crystal, functional, remark, hole barrier from the first layer into the second [eV]
Al₀.₉₃₇₅Ga₀.₀₆₂₅As₀.₈₇₅P₀.₁₂₅/In₀.₀₆₂₅Al₀.₆₂₅Ga₀.₃₁₂₅As heterostructure on In₀.₅₆₂₅Al₀.₄₃₇₅P(001), ML-HSE06 with spin–orbit coupling, this method failed a lab check, -0.21
GaAs₁₋ₓPₓ (x = 0.1875)/GaP₁₋ₓSbₓ (x = 0.3125) heterostructure on GaAs(001), ML-HSE06 with spin–orbit coupling, this method failed a lab check, -0.22
CdS₁₋ₓTeₓ (x = 0.375)/Al₀.₈₇₅Ga₀.₁₂₅P₀.₀₆₂₅Sb₀.₉₃₇₅ heterostructure on GaSb(110), ML-HSE06 with spin–orbit coupling, this method failed a lab check, -0.93
GaP₁₋ₓSbₓ (x = 0.6875)/AlₓGa₁₋ₓAs (x = 0.5) heterostructure on GaAs(001), ML-HSE06 with spin–orbit coupling, this method failed a lab check, 1.07
Al₀.₈₁₂₅Ga₀.₁₈₇₅As₀.₈₇₅P₀.₁₂₅/GaAs₁₋ₓPₓ (x = 0.5625) heterostructure on GaAs(001), ML-HSE06 with spin–orbit coupling, this method failed a lab check, -0.36
In₀.₂₅Ga₀.₇₅As₀.₆₈₇₅Sb₀.₃₁₂₅/AlAs₁₋ₓSbₓ (x = 0.4375) heterostructure on Al₀.₃₇₅Ga₀.₆₂₅As(001), ML-HSE06 with spin–orbit coupling, this method failed a lab check, 0.43
In₀.₇₅Al₀.₀₆₂₅Ga₀.₁₈₇₅P/AlₓGa₁₋ₓSb (x = 0.4375) heterostructure on GaSb(001), ML-HSE06 with spin–orbit coupling, this method failed a lab check, -0.58
AlₓGa₁₋ₓSb (x = 0.25)/In₀.₀₆₂₅Al₀.₂₅Ga₀.₆₈₇₅As₀.₃₇₅Sb₀.₆₂₅ heterostructure on InAs(001), ML-HSE06 with spin–orbit coupling, this method failed a lab check, 0.12
In0.625Ga0.375As0.6875P0.3125/In0.0625Al0.9375As on In0.9375Al0.0625As(110), ML-HSE06 with spin–orbit coupling, this method failed a lab check, 0.23
InₓGa₁₋ₓP (x = 0.0625)/Al₀.₁₈₇₅Ga₀.₈₁₂₅As₀.₇₅Sb₀.₂₅ heterostructure on GaAs(001), ML-HSE06 with spin–orbit coupling, this method failed a lab check, -0.60
In₀.₁₂₅Al₀.₆₈₇₅Ga₀.₁₈₇₅N/In₀.₁₂₅Al₀.₃₇₅Ga₀.₅N heterostructure on GaN(0001), ML-HSE06 with spin–orbit coupling, this method failed a lab check, -0.23
In₀.₁₈₇₅Al₀.₇₅Ga₀.₀₆₂₅P/GaAs₁₋ₓPₓ (x = 0.375) heterostructure on In₀.₃₇₅Ga₀.₆₂₅As(001), ML-HSE06 with spin–orbit coupling, this method failed a lab check, -0.66
Si0.5Ge0.5/Si0.0625Ge0.9375 on Si0.875Ge0.125(001), ML-HSE06 with spin–orbit coupling, this method failed a lab check, -0.47
AlAs0.6875Sb0.3125/GaAs0.4375Sb0.5625 on GaSb(001), ML-HSE06 with spin–orbit coupling, this method failed a lab check, -0.51
InAs/In₀.₂₅Al₀.₇₅As₀.₆₈₇₅Sb₀.₃₁₂₅ heterostructure on GaSb(001), ML-HSE06 with spin–orbit coupling, this method failed a lab check, -0.07
Hg₀.₃₁₂₅Cd₀.₆₈₇₅S₀.₈₇₅Se₀.₁₂₅/Si₁₋ₓGeₓ (x = 0.875) heterostructure on InP(001), ML-HSE06 with spin–orbit coupling, this method failed a lab check, -1.46
Al0.5625Ga0.4375Sb/Hg0.3125Cd0.6875Se on GaSb(001), ML-HSE06 with spin–orbit coupling, this method failed a lab check, 0.95
GaAs₁₋ₓSbₓ (x = 0.6875)/InP heterostructure on GaAs(110), ML-HSE06 with spin–orbit coupling, this method failed a lab check, 1.09
ZnₓCd₁₋ₓSe (x = 0.6875)/In₀.₃₁₂₅Al₀.₆₈₇₅As₀.₁₈₇₅Sb₀.₈₁₂₅ heterostructure on GaAs(110), ML-HSE06 with spin–orbit coupling, this method failed a lab check, -1.68
InₓAl₁₋ₓSb (x = 0.0625)/AlSb heterostructure on InP(001), ML-HSE06 with spin–orbit coupling, this method failed a lab check, 0.06
GaAs/In₀.₆₈₇₅Al₀.₁₂₅Ga₀.₁₈₇₅As₀.₅P₀.₅ heterostructure on InP(001), ML-HSE06 with spin–orbit coupling, this method failed a lab check, 0.42
In₀.₁₈₇₅Al₀.₇₅Ga₀.₀₆₂₅As/Al₀.₈₇₅Ga₀.₁₂₅As₀.₂₅Sb₀.₇₅ heterostructure on AlAs₀.₈₁₂₅Sb₀.₁₈₇₅(001), ML-HSE06 with spin–orbit coupling, this method failed a lab check, -0.86
In₀.₃₇₅Al₀.₆₂₅As₀.₃₁₂₅Sb₀.₆₈₇₅/In₀.₁₂₅Al₀.₈₇₅As₀.₁₂₅Sb₀.₈₇₅ heterostructure on GaSb(001), ML-HSE06 with spin–orbit coupling, this method failed a lab check, 0.03
ZnₓCd₁₋ₓTe (x = 0.3125)/MgSe₁₋ₓTeₓ (x = 0.75) heterostructure on Zn₀.₃₇₅Cd₀.₆₂₅Te(001), ML-HSE06 with spin–orbit coupling, this method failed a lab check, 0.79
InₓGa₁₋ₓAs (x = 0.8125)/GaAs₁₋ₓPₓ (x = 0.125) heterostructure on In₀.₇₅Al₀.₂₅P(001), ML-HSE06 with spin–orbit coupling, this method failed a lab check, 0.12
Cd0.625Mg0.375S/InAs on GaSb(001), ML-HSE06 with spin–orbit coupling, this method failed a lab check, -1.43
Zn0.9375Cd0.0625S0.6875Te0.3125/In0.5Al0.5P on In0.625Ga0.375P(001), ML-HSE06 with spin–orbit coupling, this method failed a lab check, 0.17
In₀.₃₁₂₅Ga₀.₆₈₇₅As₀.₇₅Sb₀.₂₅/InₓGa₁₋ₓAs (x = 0.4375) heterostructure on InP(001), ML-HSE06 with spin–orbit coupling, this method failed a lab check, 0.25
In₀.₅Al₀.₁₈₇₅Ga₀.₃₁₂₅As/In₀.₆₈₇₅Ga₀.₃₁₂₅As₀.₁₈₇₅P₀.₈₁₂₅ heterostructure on In₀.₈₇₅Al₀.₁₂₅P(001), ML-HSE06 with spin–orbit coupling, this method failed a lab check, 0.23
Al₀.₆₈₇₅Ga₀.₃₁₂₅As₀.₃₇₅Sb₀.₆₂₅/InₓGa₁₋ₓAs (x = 0.4375) heterostructure on InP(001), ML-HSE06 with spin–orbit coupling, this method failed a lab check, 0.22
InAs/In₀.₃₇₅Ga₀.₆₂₅As₀.₇₅P₀.₂₅ heterostructure on In₀.₃₇₅Al₀.₆₂₅As(001), ML-HSE06 with spin–orbit coupling, this method failed a lab check, 0.25
GaAs/Hg₀.₂₅Zn₀.₁₈₇₅Mg₀.₅₆₂₅S heterostructure on AlP(001), ML-HSE06 with spin–orbit coupling, this method failed a lab check, 1.75